NiO3Zr in Pnma, migration of the O vacancy, ion charge: -2, path: the easiest | ML-HSE06 on a learned potential's paths | migration energy barrier 0.65 eV
Ca3GeTe4 (0 0 1) surface in Pmn21 | ML-r²SCAN+rVV10 | VBM depth below vacuum 5.05 eV
Rh2SiTi4Zn in Amm2 | ML-DFT (r2SCAN) | E_f -0.66 eV/atom
AlCuSc2 in P4/mmm | ML-DFT (r2SCAN) | predicted electronic band gap 0.00 eV
Y5Ge3/6H-SiC (000-1) | ML-r²SCAN with HSE06 band edges (remark: this method failed a lab check) | n-type barrier height 1.76 eV
Ni2PdY3 (10-10) surface in P63/mmc | ML-r²SCAN+rVV10 | γ_surf 1.34 J/m2
Au2Be5Cu3P5 in P4/nmm | ML-DFT (r2SCAN) | conduction-band effective mass 0.32 mₑ
junction between NaSbO3 and Sr0.5Ca0.5Hf0.5Sn0.5O3, strained to LaLuO3 (001) | an ML model of a dielectric-dependent hybrid with spin–orbit coupling (remark: this method failed a lab check) | ΔEc (Sr0.5Ca0.5Hf0.5Sn0.5O3 relative to NaSbO3) 3.78 eV
Mg2MnZrO6 in R3, at 300 K | ML-r²SCAN+U | isotope-pure lattice thermal conductivity (LTC) 9.9 W m⁻¹ K⁻¹
MgSn4Te5 in C2/m | ML-HSE06+D3 | E_f -0.39 eV/atom
BCd2CuSe4 in I-4 | ML-r²SCAN+rVV10 | conduction-band effective mass 0.126 mₑ
HoIr4 in Imma | ML-DFT (r2SCAN) | electron-phonon resistivity at 300 K 54 uOhm cm